Machine-learning estimates, not calculations

CaZn2As2 (0001) covered by FePt (101); estimated r2SCAN+rVV10 (remark: this method failed a lab check: work of separation); interfacial work of separation: 1.74 J m-2
MoC (11-20) covered by MnPt (110); estimated r2SCAN+rVV10; interfacial work of separation: 3.65 J m-2
In (110) covered by CoGe (110); estimated r2SCAN+rVV10; interfacial work of separation: 2.24 J m-2
Fd-3m CoCr2O4(100) on F-43m CuBr(100); estimated r2SCAN+rVV10; interfacial work of separation: 1.09 J m-2
BaTiF6 (01-12) covered by Mo3Ga (100); estimated r2SCAN+rVV10 (remark: this method failed a lab check: work of separation); interfacial work of separation: 0.93 J m-2
Fe(110) on TiSi-ended Ti5Si3(0001) (Mn5Si3 structure); estimated r2SCAN+rVV10 (remark: this method has passed no lab check, and failed one on pairs that react); interfacial work of separation: 4.14 J m-2
Ag2BaGeS4 (100) covered by CoSn (10-10); estimated r2SCAN+rVV10 (remark: this method failed a lab check: work of separation); interfacial work of separation: 1.36 J m-2